Estimated by a model fitted to DFT

Within ML-predicted r²SCAN+rVV10, NiTe2(0001) [P-3m1]/V3Si(100) [Pm-3n] is found to have a work of separation of 2.53 J/m².
LiI(100) [Fm-3m]/CdSe(100) [F-43m] was studied in ML-predicted r²SCAN+rVV10, where its work of separation equals 0.51 J/m².
Pnma NiSi(111) on I4/mmm In(101) was studied in ML-predicted r²SCAN+rVV10, where its work of separation equals 2.28 J/m².
Fe3Al2Si4(001) [Cmcm]/CuAlTe2(110) [I-42d] was studied in ML-predicted r²SCAN+rVV10 (remark: this method failed a lab check: work of separation), where its work of separation equals 1.73 J/m².
F-43m GaN(100) on C2/m MgV2O6(001) was studied in ML-predicted r²SCAN+rVV10, where its work of separation equals 2.59 J/m².
the interface between Hf(0001) and Al-ended 211 MAX-structured Ti2AlC(0001) was studied in ML-predicted r²SCAN+rVV10 (remark: this method has passed no lab check, and failed one on pairs that react), where its work of separation equals 3.53 J/m².
Within ML-predicted r²SCAN+rVV10, Sc5Ge3(10-10) [P63/mcm]/Ta(110) [Im-3m] is found to have a work of separation of 3.89 J/m².
Ta2Ni(110) [I4/mcm]/CdSe(110) [F-43m] was studied in ML-predicted r²SCAN+rVV10 (remark: this method failed a lab check: work of separation), where its work of separation equals 2.47 J/m².
the interface between Cu(001) and BN(0001) (layered boron nitride type) was studied in ML-predicted r²SCAN+rVV10 (remark: this method failed its lab check), where its work of separation equals 0.44 J/m².
Within ML-predicted r²SCAN+rVV10, Amm2 BaTiO3(010) on Fdd2 Sr3As4(010) is found to have a work of separation of 0.96 J/m².
Within ML-predicted r²SCAN+rVV10, Tl(0001) on MgF2(110) (rutile structure) (remark: this method failed a lab check: a work of adhesion's change between two substrates) is found to have a work of separation of 0.36 J/m².
BaF2(111) [Fm-3m]/BaTiF6(10-10) [R-3m] was studied in ML-predicted r²SCAN+rVV10, where its work of separation equals 0.34 J/m².
FeNi3(100) [Pm-3m]/HgPo(100) [Fm-3m] was studied in ML-predicted r²SCAN+rVV10, where its work of separation equals 2.46 J/m².
V6Si5(011) [Ibam]/Au2O3(110) [Fdd2] was studied in ML-predicted r²SCAN+rVV10 (remark: this method failed a lab check: work of separation), where its work of separation equals 5.78 J/m².
CoSi(111) [P213]/HfMo2(111) [Fd-3m] was studied in ML-predicted r²SCAN+rVV10, where its work of separation equals 4.69 J/m².
P4/mmm FePt(100) on Fm-3m ThN(100) was studied in ML-predicted r²SCAN+rVV10, where its work of separation equals 3.59 J/m².